Learned estimates of DFT results for materials that may not exist.

Task: estimate the ML model of a dielectric-dependent hybrid with spin–orbit coupling result for β-Al1.25In0.25Ga0.5O3/β-AlIn0.5Ga0.5O3 on β-AlIn0.25Ga0.75O3(−201) (remark: this method failed a lab check).
Answer: Ec(β-AlIn0.5Ga0.5O3) - Ec(β-Al1.25In0.25Ga0.5O3) -0.5 eV

Q: What does an ML model of a dielectric-dependent hybrid with spin–orbit coupling give for a β-Ga2O3/β-(Al0.125Ga0.875)2O3 heterostructure (substrate: β-Al0.75In0.25GaO3(001)) (remark: this method failed a lab check)?
A: The Ec(β-Al0.25Ga1.75O3) - Ec(β-Ga2O3) is 0.2 eV.

Q: What does an ML model of a dielectric-dependent hybrid with spin–orbit coupling give for a potassium tantalate/lead metastannate heterostructure (substrate: YIn0.75Lu0.25O3(001)) (remark: this method failed a lab check)?
A: The Ec(PbSnO3) - Ec(KTaO3) is -0.1 eV.

Q: What does an ML model of a dielectric-dependent hybrid with spin–orbit coupling give for a β-Al0.5In0.25Ga1.25O3/β-(Al0.75Ga0.25)2O3 heterostructure (substrate: β-Al0.5In0.25Ga1.25O3(010)) (remark: this method failed a lab check)?
A: The Ec(β-Al1.5Ga0.5O3) - Ec(β-Al0.5In0.25Ga1.25O3) is 1.2 eV.

Q: What does an ML model of a dielectric-dependent hybrid with spin–orbit coupling give for a β-(Al0.75In0.25)2O3/β-Ga2O3 heterostructure (substrate: β-Al0.25Ga1.75O3(010)) (remark: this method failed a lab check)?
A: The Ec(β-Ga2O3) - Ec(β-Al1.5In0.5O3) is -0.8 eV.

Task: estimate the ML model of a dielectric-dependent hybrid with spin–orbit coupling result for a β-Al0.25In0.5Ga1.25O3/β-AlGaO3 heterostructure (substrate: β-Al0.5Ga1.5O3(−201)) (remark: this method failed a lab check).
Answer: Ec(β-AlGaO3) - Ec(β-Al0.25In0.5Ga1.25O3) 1.0 eV

Q: What does an ML model of a dielectric-dependent hybrid with spin–orbit coupling give for a PbHf0.25Sn0.75O3/lanthanum gallate heterostructure (substrate: PbSn0.75Ti0.25O3(001)) (remark: this method failed a lab check)?
A: The Ec(LaGaO3) - Ec(PbHf0.25Sn0.75O3) is 1.1 eV.

Task: estimate the ML model of a dielectric-dependent hybrid with spin–orbit coupling result for a sodium antimonate/lead hafnate heterostructure (substrate: SrTiO3(001)) (remark: this method failed a lab check).
Answer: Ec(PbHfO3) - Ec(NaSbO3) 1.5 eV

Q: What does an ML model of a dielectric-dependent hybrid with spin–orbit coupling give for a sodium tantalate/SrSn0.25Ti0.75O3 heterostructure (substrate: KTaO3(001)) (remark: this method failed a lab check)?
A: The Ec(SrSn0.25Ti0.75O3) - Ec(NaTaO3) is -0.2 eV.

Task: estimate the ML model of a dielectric-dependent hybrid with spin–orbit coupling result for a β-Al1.25In0.25Ga0.5O3/β-Al0.25In0.5Ga1.25O3 heterostructure (substrate: β-AlGaO3(010)) (remark: this method failed a lab check).
Answer: Ec(β-Al0.25In0.5Ga1.25O3) - Ec(β-Al1.25In0.25Ga0.5O3) -1.1 eV

Task: estimate the ML model of a dielectric-dependent hybrid with spin–orbit coupling result for a lanthanum yttrium oxide/silver niobate heterostructure (substrate: SrHf0.25Ti0.75O3(001)) (remark: this method failed a lab check).
Answer: Ec(AgNbO3) - Ec(LaYO3) -3.8 eV

Task: estimate the ML model of a dielectric-dependent hybrid with spin–orbit coupling result for a strontium stannate/Ba0.5Pb0.5Zr0.75Ge0.25O3 heterostructure (substrate: BaSnO3(001)) (remark: this method failed a lab check).
Answer: Ec(Ba0.5Pb0.5Zr0.75Ge0.25O3) - Ec(SrSnO3) 1.5 eV

Task: estimate the ML model of a dielectric-dependent hybrid with spin–orbit coupling result for a β-Al0.25In0.5Ga1.25O3/β-(In0.25Ga0.75)2O3 heterostructure (substrate: β-Al0.25Ga1.75O3(−201)) (remark: this method failed a lab check).
Answer: Ec(β-In0.5Ga1.5O3) - Ec(β-Al0.25In0.5Ga1.25O3) -0.1 eV

Q: What does an ML model of a dielectric-dependent hybrid with spin–orbit coupling give for a β-(Al0.75In0.25)2O3/β-Ga2O3 heterostructure (substrate: β-Al0.5Ga1.5O3(001)) (remark: this method failed a lab check)?
A: The Ec(β-Ga2O3) - Ec(β-Al1.5In0.5O3) is -0.8 eV.

Task: estimate the ML model of a dielectric-dependent hybrid with spin–orbit coupling result for a LaAl0.75Sc0.25O3/KTa0.5Sb0.5O3 heterostructure (substrate: NaTaO3(001)) (remark: this method failed a lab check).
Answer: Ec(KTa0.5Sb0.5O3) - Ec(LaAl0.75Sc0.25O3) -1.1 eV

Task: estimate the ML model of a dielectric-dependent hybrid with spin–orbit coupling result for KTa0.25Sb0.75O3/SrZr0.75Sn0.25O3 on LaInO3(001) (remark: this method failed a lab check).
Answer: Ec(SrZr0.75Sn0.25O3) - Ec(KTa0.25Sb0.75O3) 3.7 eV

Q: What does an ML model of a dielectric-dependent hybrid with spin–orbit coupling give for a strontium stannate/BaZr0.5Sn0.5O3 heterostructure (substrate: KTaO3(001)) (remark: this method failed a lab check)?
A: The Ec(BaZr0.5Sn0.5O3) - Ec(SrSnO3) is 2.5 eV.

Task: estimate the ML model of a dielectric-dependent hybrid with spin–orbit coupling result for a PbZr0.75Ti0.25O3/strontium stannate heterostructure (substrate: Ba0.5Pb0.5TiO3(001)) (remark: this method failed a lab check).
Answer: Ec(SrSnO3) - Ec(PbZr0.75Ti0.25O3) -0.2 eV

Task: estimate the ML model of a dielectric-dependent hybrid with spin–orbit coupling result for a β-(In0.25Ga0.75)2O3/β-Al0.25In0.25Ga1.5O3 heterostructure (substrate: β-Al0.25Ga1.75O3(001)) (remark: this method failed a lab check).
Answer: Ec(β-Al0.25In0.25Ga1.5O3) - Ec(β-In0.5Ga1.5O3) 0.4 eV

Q: What does an ML model of a dielectric-dependent hybrid with spin–orbit coupling give for a lanthanum scandate/strontium stannate heterostructure (substrate: LSAT(001)) (remark: this method failed a lab check)?
A: The Ec(SrSnO3) - Ec(LaScO3) is -2.3 eV.

Task: estimate the ML model of a dielectric-dependent hybrid with spin–orbit coupling result for SrTiO3/K0.5Ag0.5NbO3 on Y0.5Bi0.5GaO3(001) (remark: this method failed a lab check).
Answer: Ec(K0.5Ag0.5NbO3) - Ec(SrTiO3) -0.6 eV

Q: What does an ML model of a dielectric-dependent hybrid with spin–orbit coupling give for a BiAlO3/calcium hafnate heterostructure (substrate: LaAlO3(001)) (remark: this method failed a lab check)?
A: The Ec(CaHfO3) - Ec(BiAlO3) is 2.6 eV.

Task: estimate the ML model of a dielectric-dependent hybrid with spin–orbit coupling result for a Sr0.5Pb0.5ZrO3/PbZr0.75Hf0.25O3 heterostructure (substrate: LaLuO3(001)) (remark: this method failed a lab check).
Answer: Ec(PbZr0.75Hf0.25O3) - Ec(Sr0.5Pb0.5ZrO3) -1.1 eV

Task: estimate the ML model of a dielectric-dependent hybrid with spin–orbit coupling result for a Ba0.5Pb0.5Sn0.5Ti0.5O3/potassium niobate heterostructure (substrate: Ba0.5Sr0.5Hf0.5Sn0.5O3(001)) (remark: this method failed a lab check).
Answer: Ec(KNbO3) - Ec(Ba0.5Pb0.5Sn0.5Ti0.5O3) -1.3 eV

Task: estimate the ML model of a dielectric-dependent hybrid with spin–orbit coupling result for a Sr0.5Ca0.5TiO3/K0.5Ag0.5Ta0.5Nb0.5O3 heterostructure (substrate: BaSnO3(001)) (remark: this method failed a lab check).
Answer: Ec(K0.5Ag0.5Ta0.5Nb0.5O3) - Ec(Sr0.5Ca0.5TiO3) -0.3 eV

Q: What does an ML model of a dielectric-dependent hybrid with spin–orbit coupling give for a β-Al0.25In0.5Ga1.25O3/β-Al1.25In0.25Ga0.5O3 heterostructure (substrate: β-Al1.25In0.5Ga0.25O3(010)) (remark: this method failed a lab check)?
A: The Ec(β-Al1.25In0.25Ga0.5O3) - Ec(β-Al0.25In0.5Ga1.25O3) is 1.0 eV.

Task: estimate the ML model of a dielectric-dependent hybrid with spin–orbit coupling result for a β-Al1.25In0.25Ga0.5O3/β-(Al0.25Ga0.75)2O3 heterostructure (substrate: β-In0.25Ga1.75O3(010)) (remark: this method failed a lab check).
Answer: Ec(β-Al0.5Ga1.5O3) - Ec(β-Al1.25In0.25Ga0.5O3) -0.3 eV

Task: estimate the ML model of a dielectric-dependent hybrid with spin–orbit coupling result for a β-Al0.25In0.5Ga1.25O3/β-Al0.75In0.25GaO3 heterostructure (substrate: β-AlGaO3(−201)) (remark: this method failed a lab check).
Answer: Ec(β-Al0.75In0.25GaO3) - Ec(β-Al0.25In0.5Ga1.25O3) 0.6 eV

Q: What does an ML model of a dielectric-dependent hybrid with spin–orbit coupling give for a calcium hafnate/LaLu0.75Y0.25O3 heterostructure (substrate: LaScO3(001)) (remark: this method failed a lab check)?
A: The Ec(LaLu0.75Y0.25O3) - Ec(CaHfO3) is 0.8 eV.

Q: What does an ML model of a dielectric-dependent hybrid with spin–orbit coupling give for a Sr0.5Ca0.5Hf0.75Sn0.25O3/Ba0.5Sr0.5ZrO3 heterostructure (substrate: NdScO3(001)) (remark: this method failed a lab check)?
A: The Ec(Ba0.5Sr0.5ZrO3) - Ec(Sr0.5Ca0.5Hf0.75Sn0.25O3) is -1.0 eV.

Q: What does an ML model of a dielectric-dependent hybrid with spin–orbit coupling give for a barium titanate/AgTa0.25Sb0.75O3 heterostructure (substrate: Ba0.5Pb0.5Sn0.5Ti0.5O3(001)) (remark: this method failed a lab check)?
A: The Ec(AgTa0.25Sb0.75O3) - Ec(BaTiO3) is -0.9 eV.

Q: What does an ML model of a dielectric-dependent hybrid with spin–orbit coupling give for YInO3/LaScO3 on NaNbO3(001) (remark: this method failed a lab check)?
A: The Ec(LaScO3) - Ec(YInO3) is 1.1 eV.